Values estimated by a neural network for possibly hypothetical materials (not first-principles results).

Formula  Method  n-SBH [eV]
CuAu(101)/ZrO2(100) (polar orthorhombic hafnia type)  ML-r2SCAN+rVV10 with HSE06 band edges  1.5
Al(111)/orthorhombic perovskite-structured LaScO3(100)  ML-r2SCAN+rVV10 with HSE06 band edges  1.7
Bi(0001)/SiO2(001) (α-cristobalite type)  ML-r2SCAN+rVV10 with HSE06 band edges  3.0
Ru(0001)/rock salt-structured BaO(110)  ML-r2SCAN+rVV10 with HSE06 band edges  0.8
Bi(0001)/Al-ended γ-LiAlO2-structured LiAlO2(101)  ML-r2SCAN+rVV10 with HSE06 band edges  3.0
Bi(0001) on ZrO2(001) (baddeleyite structure)  ML-r2SCAN+rVV10 with HSE06 band edges  1.4
Ir(111)/ilmenite-structured MgTiO3(0001)  ML-r2SCAN+rVV10 with HSE06 band edges  3.0
V(110)/orthorhombic perovskite-structured LaGaO3(120)  ML-r2SCAN+rVV10 with HSE06 band edges  1.6
In(101)/shcherbinaite-structured V2O5(001)  ML-r2SCAN+rVV10 with HSE06 band edges  0.5
Hf(0001) on AlF3(10−10) (rhombohedral trifluoride structure)  ML-r2SCAN+rVV10 with HSE06 band edges  3.2
Co(0001)/M′-fergusonite-structured YTaO4(010)  ML-r2SCAN+rVV10 with HSE06 band edges  1.2
Fe(110)/litharge-structured PbO(001)  ML-r2SCAN+rVV10 with HSE06 band edges  0.6
CuZn(110)/ilmenite-structured MgTiO3(0001)  ML-r2SCAN+rVV10 with HSE06 band edges  2.0
Cr(110)/olivine-structured BeAl2O4(100)  ML-r2SCAN+rVV10 with HSE06 band edges  4.5
TiN(001) on ZrO2(−111) (baddeleyite structure)  ML-r2SCAN+rVV10 with HSE06 band edges  0.9
Pd(111)/rutile-structured MgF2(101)  ML-r2SCAN+rVV10 with HSE06 band edges  3.9
In(101) on KBr(110) (rock salt structure)  ML-r2SCAN+rVV10 with HSE06 band edges  2.2
Pt(111)/scheelite-structured BaWO4(001)  ML-r2SCAN+rVV10 with HSE06 band edges  2.9
Ga(010)/rutile-structured MgF2(100)  ML-r2SCAN+rVV10 with HSE06 band edges  2.9
Be(0001)/rock salt-structured MgO(001)  ML-r2SCAN+rVV10 with HSE06 band edges  5.0
Ni(111) on MgAl2O4(001) (spinel structure)  ML-r2SCAN+rVV10 with HSE06 band edges  3.3
Tl(0001)/pseudobrookite-structured Ta3N5(011)  ML-r2SCAN+rVV10 with HSE06 band edges  0.0
Nb(110) on ZnAl2O4(001) (spinel structure)  ML-r2SCAN+rVV10 with HSE06 band edges  1.9
Ir(001)/rock salt-structured NaF(001)  ML-r2SCAN+rVV10 with HSE06 band edges  4.9